These calculated values have been blurred a little, so none is exact

approximate HSE06 gives one Sc atom in place of a host Hf atom immediately neighbouring Mg on the Hf sublattice in monoclinic HfO2 (remark: the host may rearrange around Mg_Hf(+1)) a binding energy (positive if they attract) (Mg_Hf(+1) + Sc_Hf(-1) → Mg_Hf–Sc_Hf(0)) of 0.71 eV. approximate HSE06 gives the Mg_Ga-Zn_Ga complex in α-GaN a binding energy (positive if they attract) (between neutral defects) of 0.08 eV. approximate HSE06 gives the nearest-neighbour configuration of C at a site normally held by O and the K_i defect in α-quartz SiO2 a charge-conserving binding energy for C_O(0) + K_i(+1) → C_O–K_i(+1) of -0.16 eV.